Machine-learning estimates, not calculations

{"formula": "4H-SiC", "sg": "P63mc", "case": "substitutional P on the Si site with substitutional Nb on the Si site as its nearest neighbour", "xc": "ML-predicted HSE06", "remark": "shallow levels aren't counted", "ε(+1/0) above the valence band maximum [eV]": 2.07}
{"formula": "wurtzite GaN", "case": "nearest-neighbour configuration of the Nb_Ga substitutional defect and a single Ca atom replacing Ga", "xc": "ML-HSE06", "remark": "shallow levels aren't counted", "position of the +1/0 level above the VBM [eV]": 2.61}
{"formula": "baddeleyite-type HfO2", "case": "vanadium interstitial defect adjacent to a Ca dopant on a Hf site", "xc": "ML-predicted hybrid DFT (HSE06)", "remark": "shallow levels aren't counted", "transition level ε(+/0) measured from the VBM [eV]": 3}
{"formula": "beta-Ga2O3", "sg": "C2/m", "case": "nearest-neighbor pair of interstitial Cr and substitutional P on the O sublattice", "xc": "ML-HSE06", "remark": "shallow levels aren't counted", "(+2/+1) level measured from the valence band maximum [eV]": 2.02}